Surrogate-model predictions

crystal  space group  case  method  result
α-Al2O3  -  Ca on Al's site next to Sn on Al's site  surrogate HSE06  binding energy evaluated at the conduction band's bottom -0.17 eV
Hf0.5Zr0.5O2 in hafnia's polar orthorhombic form, with Hf and Zr in alternate (001) planes  -  Zn on Hf's site next to interstitial O  ML-predicted HSE06  binding energy (positive if they attract) (Zn_Hf(-2) + O_i(-2) → Zn_Hf–O_i(-4)) -0.06 eV
monoclinic ZrO2  -  As substituting for O as a nearest neighbour of a single Ti atom replacing Zr  ML-predicted HSE06  complex binding energy, As_O(+5) + Ti_Zr(0) → As_O–Ti_Zr(+5) 1.19 eV
alpha-quartz GeO2  P3121  Mg occupying one Ge site directly beside an extra Na atom between lattice sites  ML-predicted HSE06  binding energy of the complex formed via Mg_Ge(-2) + Na_i(+1) → Mg_Ge–Na_i(-1) 2.09 eV
rutile SnO2  -  C_O-Cu_i complex  estimated HSE06  complex binding energy for total charge +3 0.01 eV
monoclinic HfO2  -  Fe interstitial next to one Y atom in place of a host Hf atom  estimated HSE06  binding energy for Y_Hf(-1) + Fe_i(-2) → Y_Hf–Fe_i(-3) -0.12 eV
wurtzite ZnO  -  Ti at a Zn site next to a Na interstitial  estimated HSE06  binding energy evaluated at the valence band's top -0.96 eV
bulk hexagonal BN  -  nearest-neighbour configuration of an interstitial F atom and S occupying one N site  ML-predicted HSE06  pair binding energy at total charge +2 -0.4 eV
3C-SiC  -  Fe at an interstitial site directly beside the H interstitial  surrogate HSE06  binding energy (positive if they attract) (Fe_i(+1) + H_i(-1) → Fe_i–H_i(0)) 1.37 eV
β-Ga2O3  -  nearest-neighbour configuration of one Cl atom in an interstitial position and Be at a site normally held by Ga  ML-HSE06  binding energy evaluated at the conduction band's bottom 0.29 eV
wurtzite AlN  -  Li_Al-Fe_i complex  surrogate HSE06  complex binding energy, Li_Al(-1) + Fe_i(+2) → Li_Al–Fe_i(+1) 3.01 eV
Si-I  -  substitutional Sr on the Si site and a single Be interstitial on neighbouring sites  ML-estimated HSE06  defect-pair binding energy for Sr_Si(0) + Be_i(+1) → Sr_Si–Be_i(+1) 1.67 eV
orthorhombic Si2N2O  -  B on the Si site paired with O replacing a N atom  ML-HSE06  binding energy (positive if they attract) (B_Si(-1) + O_N(-1) → B_Si–O_N(-2)) -0.53 eV
β-Si3N4  P63/m  Sb on Si's site next to Ti on Si's site  surrogate HSE06  binding energy (positive if they attract) (Fermi level at the conduction band's bottom) -1.14 eV
molybdenite (MoS2)  P63/mmc  Sc_Mo-S_i pair  ML-estimated HSE06  binding energy (positive if they attract) (Fermi level at the conduction band's bottom) 0.53 eV
α-quartz SiO2  -  vacant O site next to interstitial Cu  surrogate HSE06  binding energy of the complex formed via v_O(+2) + Cu_i(+2) → v_O–Cu_i(+4) -2.41 eV
hexagonal La2O3  -  C on La's site next to Sc on La's site  surrogate HSE06  binding energy when E_F lies at the conduction band's bottom 0.1 eV
crystalline InGaZnO4, with Ga and Zn ordered in rows  -  nearest-neighbour configuration of an interstitial H atom and Fe occupying one Ga site  surrogate HSE06  binding energy with the Fermi level at the conduction band's bottom 0.78 eV
bixbyite In2O3  Ia-3  single Ca atom replacing In immediately neighbouring C at a site normally held by O  ML-HSE06  binding energy with the Fermi level at the conduction band's bottom 1.18 eV
zinc-blende GaAs  F-43m  complex of S in place of one As atom and a Sc_Ga substitution  estimated HSE06  neutral binding energy 0.28 eV
zinc-blende ZnSe  F-43m  Li_Zn-W_Zn complex  ML-HSE06  pair binding energy (Li_Zn(-1) + W_Zn(+1) → Li_Zn–W_Zn(0)) 0.44 eV
tetragonal SrTiO3  -  Sn at a Ti site beside Ge in place of one Sr atom  ML-estimated HSE06  binding energy of the -2 complex -0.04 eV
wurtzite GaN  P63mc  one Be atom in an interstitial position immediately neighbouring the Sb_Ga substitutional defect  ML-predicted HSE06  binding energy (positive if they attract) (Sb_Ga(+2) + Be_i(+2) + 2 e⁻ → Sb_Ga–Be_i(+2)) -0.29 eV
C  Fd-3m  N atom at an interstitial site beside a missing C atom  ML-HSE06  pair binding energy at total charge -2 4.83 eV
rhombohedral LaAlO3  -  interstitial Ni atom as a nearest neighbour of one N atom in an interstitial position  ML-HSE06  binding energy (positive if they attract) (N_i(-1) + Ni_i(+1) → N_i–Ni_i(0)) 0.86 eV
diamond-cubic Ge  Fd-3m  arsenic atom occupying a germanium site next to a nitrogen interstitial  ML-HSE06  binding energy (positive if they attract) (Fermi level at mid-gap) 0.54 eV
zinc-blende InP  F-43m  single P vacancy in the first coordination shell of C on the In sublattice  ML-estimated HSE06  binding energy (positive if they attract) (C_In(+1) + v_P(-1) → C_In–v_P(0)) 1.2 eV